Surrogate-model predictions

crystal, space group, case, theory, remark, result
monoclinic HfO2, -, substitutional K on the Hf site immediately neighbouring interstitial H, ML-predicted HSE06, -, energy gain upon K_Hf(-1) + H_i(+1) → K_Hf–H_i(0) 0.77 eV
wurtzite AlN, -, Fe_Al-Sn_Al complex, ML-estimated HSE06, -, "energy lowering upon pairing, Fe_Al(-1) + Sn_Al(-1) → Fe_Al–Sn_Al(-2) -0.11 eV"
4H-SiC, -, complex of Au replacing a C atom and Be substituting for Si, ML-estimated HSE06, shallow levels aren't counted, energy of the -2/-3 transition above the valence band top 2.92 eV
wurtzite GaN, -, nearest-neighbor pair of Si substituting for N and a Mn atom occupying a Ga site, ML-predicted HSE06, shallow levels aren't counted, "+1/0 level, VBM-referenced 1.19 eV"
low quartz (SiO2), -, N at an O site paired with an O_i interstitial, ML-predicted HSE06, -, fixed-charge binding energy for N_O(-1) + O_i(-2) → N_O–O_i(-3) -1.53 eV
ZB InP, -, Ga on P's site next to interstitial O, surrogate HSE06, shallow levels aren't counted, -1/-2 ionization level above the VBM 1.28 eV
"Hf0.5Zr0.5O2 in hafnia's polar orthorhombic form, with Hf and Zr in alternate (001) planes", -, Mg_Zr substitution beside Br substituting for O, surrogate HSE06, shallow levels aren't counted, location of ε(-1/-3) above the valence band edge 5.38 eV
rhombohedral LaAlO3, R-3c, single Al vacancy as a nearest neighbour of the Al_La substitutional defect, surrogate HSE06, -, binding energy in the neutral charge state 0.66 eV
Si, -, "mobile interstitial Mn in the +2 charge state, diamond-cubic", surrogate HSE06, -, migration barrier 0.76 eV
monoclinic ZrO2, P21/c, interstitial C atom paired with Na occupying one Zr site at nearest-neighbour distance, surrogate HSE06, shallow levels aren't counted, ε(-2/-3) − E_V 3.87 eV
zinc-blende GaAs, -, P on Ga's site next to interstitial H, surrogate HSE06, -, binding energy (positive if they attract) (P_Ga(0) + H_i(-1) → P_Ga–H_i(-1)) 0.96 eV
diamond (C), -, one Sn atom in place of a host C atom and interstitial Li side by side, surrogate HSE06, -, pair binding energy for a Fermi level at the valence band's top 0.67 eV